# A fitted model's guesses for materials that may not exist (not calculations)

triclinic BaSiB$_{2}$Se$_{6}$ [P1, #1], neutral silicon monovacancy (V$_{\mathrm{Si}}$), Si-rich conditions by ML-DFT-r2SCAN => defect formation energy 2.90 eV
GeBi$_{2}$Te$_{4}$ (2L) by ML-r2SCAN+rVV10 (remark: this method failed a lab check) => work of separation 0.314 J/m²
orthorhombic AgAlO$_{2}$, thallium substituting for oxygen (Tl$_{\mathrm{O}}$) by ML-DFT-HSE06 (remark: further charges may be stable) => transition level above valence band (0/-1) 2.37 eV
rhombohedral Rb$_{2}$NaInF$_{6}$ [R$\bar{3}$m, #166] by ML-DFT-r2SCAN => estimated band gap 6.38 eV
Cs3MgSb4 [R-3], neutral Sb vacancy, Sb-rich by ML-r2SCAN+rVV10 => defect formation energy 1.15 eV
orthorhombic SrLu$_{2}$O$_{4}$ (301) [Pnma, #62] by ML-DFT-r2SCAN => surface energy 1.36 J/m²
AlAs0.75Sb0.25/Si0.34375Ge0.65625 on InP(001) by ML-HSE06 + spin-orbit coupling (remark: this method failed a lab check) => electron barrier from the first layer into the second -0.42 eV
(P$_{2}$O$_{5}$)$_{0.271}$(SiO$_{2}$)$_{0.496}$(B$_{2}$O$_{3}$)$_{0.233}$ glass by ML-r2SCAN with HSE06's shift (remark: a learned potential made the glass; this method failed a lab check) => estimated Tauc gap 7.69 eV
Nb3Te on GaP(110) by ML-r2SCAN with HSE06 band edges (remark: this method failed a lab check) => electron barrier 1.20 eV
VBO4 [P3121], Cr on V's site by ML-PBE0 (remark: further charges may be stable) => transition level above valence band (0/-1) 3.32 eV
MgCoGa [P4/nmm], (101) surface by ML-DFT-r2SCAN => surface energy 1.28 J/m²
Ge$_{18}$Te$_{29}$Se$_{53}$ glass by ML-r2SCAN+rVV10 (remark: a learned potential made the glass) => formation energy -0.06 eV/atom
Cs2TiF6 [I4/mmm] by ML-DFT-r2SCAN => mean electron mass 35 electron masses
monoclinic Zn$_{2}$CuFe$_{3}$O$_{8}$ [C2/m, #12] by ML-r2SCAN+U => shear modulus 69 GPa
cubic Nb [Fm$\bar{3}$m, #225], dilute Al solute by ML-DFT-r2SCAN => heat of solution from its element -0.83 eV
tetragonal Ba$_{4}$Mo$_{2}$SO$_{7}$ [P4$_{3}$2$_{1}$2, #96] by ML-DFT-r2SCAN => shear modulus 48.9 GPa
Pd(111) on CdF2(110) (fluorite structure) by ML-r2SCAN+rVV10 (remark: this method failed a lab check) => work of separation 1.08 J/m²
orthorhombic Mg$_{3}$Zr$_{5}$ [Pmm2, #25] by ML-DFT-r2SCAN => estimated band gap 0.00 eV
LiTiO(PO4) [Pnma], (010) surface by ML-DFT-r2SCAN => ionization potential 6.96 eV
orthorhombic Sm$_{2}$HfS$_{5}$ [Pnma, #62] by ML-DFT-HSE06 (remark: 4f levels left out) => estimated band gap 1.96 eV
monoclinic MgMnGe$_{2}$O$_{6}$ [C2/c, #15] by ML-r2SCAN+U => shear modulus 57 GPa
Ru(0001) on a Ca-terminated CaTiO$_{3}$(010) substrate by ML-r2SCAN+rVV10 (remark: this method failed a lab check) => work of separation 1.14 J/m²
Ir(111) on a W$_{5}$Si$_{3}$(101) substrate by ML-r2SCAN+rVV10 (remark: this method failed a lab check) => work of separation 5.01 J/m²
orthorhombic SrAl$_{22}$Cr$_{2}$Co [Cmcm, #63] by ML-DFT-r2SCAN => estimated band gap 0.00 eV